Approximate values from a learned model for real and hypothetical materials:

Ga1 Li1 O6 Ti2 (P-31m) by ML-HSE06 => estimated electronic band gap 4.2 eV
Al2 Cd6 Mg3 Te12 (I-42m) by ML-HSE06 => estimated electronic band gap 2.2 eV
Ca1 Na2 Pd2 S4 (C2/m) by ML-HSE06 => estimated electronic band gap 1.4 eV
N6 P1 Ti3 (Cmc2_1) by ML-HSE06 => estimated electronic band gap 0.0 eV
ZrTe (Pnma) by ML-HSE06 => estimated electronic band gap 0.0 eV
Ag7 Ba8 F8 Li1 S8 (P4/nmm) by ML-DD-RSH-CAM with spin-orbit coupling => estimated electronic band gap 3.0 eV
Bi1 Rb1 Te2 (R-3m) by ML-DD-RSH-CAM with spin-orbit coupling => estimated electronic band gap 1.2 eV
Se3 Y8 Zn1 Zr4 (R-3m) by ML-HSE06 => estimated electronic band gap 0.0 eV
K2VO2F3 (Pnma) by ML-HSE06 => estimated electronic band gap 4.8 eV
Ba2Cu2US5 (C2/m) by ML-HSE06 => estimated electronic band gap 1.8 eV
Cu2 S4 Zn3 (C2) by an ML model of an optimally tuned hybrid with spin-orbit coupling => estimated electronic band gap 2.4 eV
As2 Pd4 Sc1 Y9 (P-1) by ML-HSE06 => estimated electronic band gap 0.0 eV
Hf1 O5 Sr1 Ti1 (C2/m) by ML-HSE06 => estimated electronic band gap 4.6 eV
Na1 Sn2 (C2/m) by ML-HSE06 => estimated electronic band gap 0.0 eV
KHoO2 (R-3m) by ML-HSE06 (remark: 4f levels left out) => estimated electronic band gap 5.6 eV
Ag2 Cr3 P1 S8 (P1) by ML-HSE06 => estimated electronic band gap 1.0 eV
Ni3 S2 Sn2 (R-3m) by ML-HSE06 => estimated electronic band gap 0.0 eV
AuGe3P3 (Pbam) by ML-G0W0 with spin-orbit coupling => estimated electronic band gap 0.9 eV
Al11 N1 O15 (P1) by ML-HSE06 => estimated electronic band gap 6.0 eV
ThHf2O6 (P-31m) by ML-HSE06 => estimated electronic band gap 6.3 eV
Hf1 In2 Mg1 P4 (I-42m) by ML-HSE06 => estimated electronic band gap 2.2 eV
Ag1 Bi11 Nb3 O28 Re1 (P1) by ML-DD-r²SCANH with spin-orbit coupling => estimated electronic band gap 2.6 eV
MgCoB2O5 (I-43m) by ML-HSE06 => estimated electronic band gap 4.9 eV
Ga1 Po2 Tl1 (I4/mcm) by ML-HSE06 => estimated electronic band gap 0.4 eV